Q: What does ML-r2SCAN give for V3Pt on amorphous ZrO2 (remark: a learned potential made the glass)?
A: The ideal work of separation with unrelaxed surfaces is 3.38 J m⁻².

Task: estimate the ML model of a dielectric-dependent hybrid + spin-orbit coupling result for AgTaO3/K0.5Ag0.5Nb0.5Sb0.5O3 on BaSnO3(001) (remark: this method failed a lab check).
Answer: valence band offset of AgTaO3 with respect to K0.5Ag0.5Nb0.5Sb0.5O3 0.41 eV